Estimates, from a fitted model

Columns: ML-estimated Debye θ [K]; ML-estimated formation enthalpy [eV/atom]; ML-estimated fusion temperature [kelvin]; ML-estimated volume modulus [GPa]
Pd3 Rb1: 206, -0.04, 1300, 81
Bi1 Pb1 Pd1 (I4/mcm): 151, -0.23, 740, 70
Ni3 W1: 398, -0.08, 1700, 245
CrGa5Se (P4/mmm): 279, -0.30, 910, 70
C₅H₁₀P₃O₂Ca₃Cl₄: 296, -0.83, 610, 20.3
Bi2 Rh3 Te2: 191, -0.33, 1200, 86
Ag3 Fe2 In4 Rb1 Te11: 150, -0.35, 910, 25.2
Bi2 Sr1: 148, -0.67, 1000, 40.4
Ni1 Re1 Si1 (Ima2): 388, -0.37, 1800, 252
Al1 La2 Pd3: 202, -0.86, 1400, 86
Ni1 Sn5 (I4/mcm): 226, -0.13, 660, 68
Yb₀.₈In₀.₂F₃: 348, -3.91, 1400, 80
BaZn5Sn3As8: 262, -0.35, 1100, 59
CsHoCdSe3: 164, -1.55, 1400, 25.2
Ag1 Pr1 S2: 252, -1.55, 1500, 65
Co1 Ho1 La4: 153, -0.14, 910, 35.3